Surrogate-model predictions

Compound, Method, Remark, W_sep [J m-2]
L12 NbIr₃(100) on a tetragonal Ba₄Sb₂O(001) substrate, ML-r2SCAN+rVV10, this method failed a lab check: work of separation, 2
tetragonal TiH₂(101) on a rhombohedral MgB₉N(0001) substrate, ML-r2SCAN+rVV10, this method failed a lab check: work of separation, 2.2
hexagonal La(0001) on a cubic C(100) substrate, ML-r2SCAN+rVV10, this method failed a lab check: work of separation, 5.2
R-3m Sr3V2O8(01-12) on F-43m YNiSb(110), ML-r2SCAN+rVV10, -, 1
Cmc21 WP2(010) on Pm-3m LuMg(100), ML-r2SCAN+rVV10, -, 3.9
Pnma NiGe(001) on Fm-3m InTe(100), ML-r2SCAN+rVV10, -, 1
P63/mmc WB2(0001) on F-43m AlSb(111)A, ML-r2SCAN+rVV10, this method failed a lab check: work of separation, 2.8
bcc Cr(111) on a hexagonal WS₂(0001) substrate, ML-r2SCAN+rVV10, this method failed a lab check: work of separation, 1.1